crystal, theory, remark, refractive index at 633 nm
amorphous La94Fe6 oxide, ML-r2SCAN with HSE06's shift, a learned potential made the glass; this method failed a lab check, 2.087
amorphous Y2O3-ZrO2-Al2O3 (molar ratio 38.3:49.6:12), ML-r2SCAN with HSE06's shift, a learned potential made the glass; this method failed a lab check, 2.013
amorphous Al2O3-SiO2-HfO2 (molar ratio 32.5:34.4:33.1), ML-r2SCAN with HSE06's shift, a learned potential made the glass; this method failed a lab check, 1.739
amorphous Nb79Ge21 oxide, ML-r2SCAN with HSE06's shift, a learned potential made the glass; this method failed a lab check, 2.034
amorphous La34Hf28Nb26Sr12 oxide, ML-r2SCAN with HSE06's shift, a learned potential made the glass; this method failed a lab check, 2.054
amorphous Ta0.52Al0.3Y0.09Sc0.09O0.77N0.83, ML-r2SCAN with HSE06's shift, a learned potential made the glass; this method failed a lab check, 2.361
amorphous Ta2O5-ZrO2-BaO (molar ratio 35.1:35.1:29.7), ML-r2SCAN with HSE06's shift, a learned potential made the glass; this method failed a lab check, 2.025
amorphous Al2O3-MgO-La2O3-Nb2O5 (molar ratio 43.7:41.3:11.9:3.2), ML-r2SCAN with HSE06's shift, a learned potential made the glass; this method failed a lab check, 1.771
amorphous ZnO-In2O3-ZrO2-Al2O3 (molar ratio 62.7:18.1:16.9:2.4), ML-r2SCAN with HSE06's shift, a learned potential made the glass; this method failed a lab check, 2.073
amorphous ZrO2-HfO2-Bi2O3-TeO2 (molar ratio 61.2:21.9:9.3:7.7), ML-r2SCAN with HSE06's shift, a learned potential made the glass; this method failed a lab check, 2.209
amorphous Si0.83K0.17O0.89N0.57, ML-r2SCAN with HSE06's shift, a learned potential made the glass; this method failed a lab check, 1.659
amorphous In81Si11Ge8 oxide, ML-r2SCAN with HSE06's shift, a learned potential made the glass; this method failed a lab check, 2.024
amorphous P2O5/GeO2-doped SiO2 (8.7 mol% P2O5 and 8.7 mol% GeO2), ML-r2SCAN with HSE06's shift, a learned potential made the glass; this method failed a lab check, 1.484
amorphous Ga0.59Sn0.27In0.14O1.635, ML-r2SCAN with HSE06's shift, a learned potential made the glass; this method failed a lab check, 1.986
amorphous PbO-TeO2-Al2O3-Bi2O3 (molar ratio 39.8:36:16.8:7.5), ML-r2SCAN with HSE06's shift, a learned potential made the glass; this method failed a lab check, 2.109
amorphous BaO/SiO2-doped HfO2 (12 mol% BaO and 12 mol% SiO2), ML-r2SCAN with HSE06's shift, a learned potential made the glass; this method failed a lab check, 1.965